Calculated results with some random noise added

Calculations on La on Hf's site next to Mg on Hf's site in polar orthorhombic HfO2 (Pca21) with approximate HSE06 yield a stabilization energy of the pair in La_Hf(-1) + Mg_Hf(-2) → La_Hf–Mg_Hf(-3) of -0.11 eV.